Machine-learning estimates, not calculations

| formula | symmetry | system | method | remark | ε(0/-2) above the valence band maximum [eV] |
|---|---|---|---|---|---|
| monoclinic HfO2 | P21/c | first-neighbour pair formed by interstitial Cu and the F-on-O substitution | ML-HSE06 | shallow levels aren't counted | 5.37 |